# Predictions of a model fitted to DFT (not calculations)

When Ti3PdSb3 (space group C2/m) is calculated with ML-r²SCAN, the ratio of absorption cross-section to particle volume for a small sphere suspended in water at wavelengths of 400 to 700 nm is 13.5 μm²/μm³.
We ran ML-r²SCAN on TaAg2Ge2 (space group P4/nmm) and found that its ratio of absorption cross-section to particle volume for a small sphere suspended in water at wavelengths of 400 to 700 nm is 12.1 μm²/μm³.
When ZrCuIn2 (space group P-6m2) is calculated with ML-r²SCAN, the ratio of absorption cross-section to particle volume for a small sphere suspended in water at wavelengths of 400 to 700 nm is 12.1 μm²/μm³.
When CaGa5 (space group I4/mmm) is calculated with ML-r²SCAN, the ratio of absorption cross-section to particle volume for a small sphere suspended in water at wavelengths of 400 to 700 nm is 8.98 μm²/μm³.
When Nb2AuFe2 (space group Cmmm) is calculated with ML-r²SCAN, the ratio of absorption cross-section to particle volume for a small sphere suspended in water at wavelengths of 400 to 700 nm is 11.1 μm²/μm³.
We ran ML-r²SCAN on Ti3ZnO (space group P63/m) and found that its ratio of absorption cross-section to particle volume for a small sphere suspended in water at wavelengths of 400 to 700 nm is 14.7 μm²/μm³.
We ran ML-r²SCAN on YCu4Pb (space group R3c) and found that its ratio of absorption cross-section to particle volume for a small sphere suspended in water at wavelengths of 400 to 700 nm is 13.7 μm²/μm³.
When CuPt9Rh3Au2 (space group Cmcm) is calculated with ML-r²SCAN, the ratio of absorption cross-section to particle volume for a small sphere suspended in water at wavelengths of 400 to 700 nm is 11.2 μm²/μm³.
We ran ML-r²SCAN on La3CuAl3In2 (space group P-62m) and found that its ratio of absorption cross-section to particle volume for a small sphere suspended in water at wavelengths of 400 to 700 nm is 14.6 μm²/μm³.
When Sr3Pd2As4 (space group C2/m) is calculated with ML-r²SCAN, the ratio of absorption cross-section to particle volume for a small sphere suspended in water at wavelengths of 400 to 700 nm is 14.4 μm²/μm³.
When Ni2CuGeN (space group P4/mmm) is calculated with ML-r²SCAN, the ratio of absorption cross-section to particle volume for a small sphere suspended in water at wavelengths of 400 to 700 nm is 16.9 μm²/μm³.
When YErZn (space group Cmcm) is calculated with ML-r²SCAN, the ratio of absorption cross-section to particle volume for a small sphere suspended in water at wavelengths of 400 to 700 nm is 17.9 μm²/μm³.